Zr3Si, ML-estimated volume modulus: 97 GPa (RT)